Approximate values: calculated results with some random noise added.

Here the valence band offset (PtSeTe relative to PtS$_2$) for PtS$_2$/PtSeTe bilayer (remark: this method failed a lab check: barrier for holes) is given by approximate r2SCAN+rVV10 with HSE06 band edges as about 1.88 eV.
In approximate HSE06, the barrier to long-range migration in three dimensions associated with diffusion of interstitial Pt in GaAs (gallium(III) arsenide) (F$\bar{4}$3m, zinc-blende, neutral) is 0.96 eV.
For the energy change on moving the impurity from bulk silicon to the interface of the Si$_{0.75}$Ge$_{0.25}$/Si(001) heterojunction with Se on an interfacial Ge or Si site (1.69 × 10¹⁴ atoms per square centimeter) (remark: the alloy is an ordered stand-in), approximate r2SCAN yields -0.10 eV.
The approximate HSE06 binding energy of the complex (positive = bound) for Mg$_{C}$ (q = -2) + P$_{C}$ (q = +1) → (Mg$_{C}$–P$_{C}$) (q = -1) for Mg on C's site next to P on C's site in C (Fd-3m) is 1.52 eV.
The approximate r2SCAN with HSE06 band edges data give the hole barrier height for a Pd$_5$In$_3$/AlN (0001) Schottky junction (remark: this method failed its lab check) as about 3.0 eV.
The value we adopt for the approximate r2SCAN+rVV10 with HSE06 band edges valence band offset (InTaO$_4$ relative to InAs) of InTaO$_4$ (110) on InAs (110) is -3.1 eV.
Entry for PtSe$_2$ monolayer supported on Pt (111): approximate r2SCAN+rVV10 unrelaxed interfacial cleavage energy = 2.08 J/m2.
Within approximate r2SCAN+rVV10 with HSE06 band edges, the valence band offset (ZrS$_3$ relative to LaOCl) for LaOCl/ZrS$_3$ bilayer (remark: this method failed a lab check: barrier for holes) comes to about 1.3 eV.
Using approximate r2SCAN, we find that the energy of segregation to the interface from within Si$_{0.5}$Ge$_{0.5}$ for the Si$_{0.5}$Ge$_{0.5}$/Ge(001) interface containing H interstitials (0.78 × 10¹⁴ atoms per square centimeter) (remark: the alloy is an ordered stand-in) is about 0.00 eV.
At the approximate r2SCAN with HSE06 band edges level, the hole barrier height for a Hf$_5$Ge$_3$/ZnSe (001) Schottky junction (remark: this method failed its lab check) is about 2.14 eV.
If approximate HSE06 is used for diffusion of interstitial Li in SiC (carborundum) (F$\bar{4}$3m, 3C, +1 charge state), the resulting barrier to long-range migration in three dimensions is 1.96 eV.
The approximate r2SCAN+rVV10 with HSE06 band edges valence band offset (Mo$_{0.75}$W$_{0.25}$Se$_2$ relative to WSeS) for WSeS/Mo$_{0.75}$W$_{0.25}$Se$_2$ bilayer (remark: this method failed a lab check: barrier for holes) is 0.5 eV.
System: Os dissolved in Ir at 400 K; functional: approximate r2SCAN; segregation energy at the most favorable site: about -0.19 eV.
Within approximate r2SCAN, the 3D migration energy E$_m$ (upper bound) for diffusion of the Ge$_{La}$-V$_{La}$ complex in La$_2$O$_3$ (lanthanum(III) oxide) (P$\bar{3}$m1, hexagonal, -2 charge state) (remark: The lowest form's or the saddle's largest moves, in the smaller cell and then in HSE06, add up to over 0.8 Å, so HSE06's value is less sure) comes to 2.91 eV.
Here the binding energy of the complex (positive = bound) for As$_{B}$ (q = +2) + C$_{As}$ (q = -1) → (As$_{B}$–C$_{As}$) (q = +1) for a C substitutional on As complexed with an As antisite on the B site in cubic boron monoarsenide (F$\bar{4}$3m) (remark: As_B–C_As(+1) can rearrange into a lower defect; As_B–C_As can rearrange into a lower defect) is given by approximate r2SCAN as 1.76 eV.
What does approximate r2SCAN give for the activation energy of diffusion of diffusion of the Au$_{Mo}$-V$_{Mo}$ complex in Mo (molybdenum) (Im$\bar{3}$m, bcc)? about 3.48 eV.
Modelling diffusion of the Si$_{Au}$-V$_{Au}$ complex in Au (gold) (Fm$\bar{3}$m, fcc) with approximate r2SCAN, one finds that the formation energy ΔE$_f$ per vacancy is about 0.4 eV.
